Machine-learning estimates for possibly hypothetical materials (not first-principles results).

When AuIn2 on top of diamond(001) is calculated with ML-r2SCAN with HSE06 band edges (remark: this method failed a lab check), the barrier height ΦBn is 4.46 eV. When rhombohedral MgTiO3(01-12)/orthorhombic PbBr2(100), coincidence cell 3 is calculated with ML-r2SCAN+rVV10 with HSE06 band edges, the Ev(film) - Ev(substrate) is -1.02 eV. When ThZnAsN (space group R-3m) is calculated with ML-r2SCAN+rVV10, the predicted band gap is 0.96 eV. We ran ML-r2SCAN+rVV10 on PrTe3As4 (space group Cmmm) and found that its bulk modulus B0 is 55 GPa. When Ir12Sb3As2 (space group R3) is calculated with ML-r2SCAN+rVV10, the shear modulus of elasticity is 78 GPa. When a (010)-oriented surface of Y4GaN5 (space group Pca2_1) (from the bulk band edges) is calculated with ML-r2SCAN, the ionization potential (IP) is 3.27 eV. We ran ML-r2SCAN on Pd4InSi (space group Cmmm) and found that its shear modulus of elasticity is 38.4 GPa. When the In0.6875Al0.125Ga0.1875P/Al0.5625In0.4375As heterojunction grown on Zn0.5625Cd0.4375Se(001) is calculated with ML-HSE06+SOC (remark: this method failed a lab check), the Ev(first layer) - Ev(second layer) is -0.17 eV. We ran ML-r2SCAN on OsO2 on top of SiGe(001) and found that its energy per unit interface area is -3.18 J/m^2. When a film of cubic NiSi2(110) on cubic KF(100) is calculated with ML-r2SCAN+rVV10 (remark: this method failed a lab check), the work per unit area to separate the interface into two free surfaces is 0.24 J/m^2. We ran ML-r2SCAN on a (101)-oriented surface of Dy2Mg2Ti11O27 (space group Pmmm) and found that its surface energy σ is 1.04 J/m^2. We ran ML-r2SCAN+rVV10 on amorphous Zr0.64Al0.23Hf0.13O0.884N0.667 (remark: a learned potential made the glass) and found that its Young's modulus is 154 GPa.